Surrogate-model predictions

Task: estimate the ML-predicted r2SCAN+rVV10 result for Pm3̄m ScRh₃(111) deposited on R3̄ CaSnO₃(0001) (remark: this method failed a lab check: work of separation).
Answer: work of separation 1.33 J/m²

Q: What does ML-predicted r2SCAN+rVV10 give for Fm3̄m Au(100) deposited on Fm3̄m LaS(100)?
A: The work of separation is 2.19 J/m².

Q: What does ML-predicted r2SCAN+rVV10 give for R-3m CaCN2(01-12) on F-43m AlP(100)?
A: The work of separation is 1.07 J/m².

Q: What does ML-predicted r2SCAN+rVV10 give for Fm3̄m LuN(100) deposited on P2₁/m TiS₃(101̄)?
A: The work of separation is 0.98 J/m².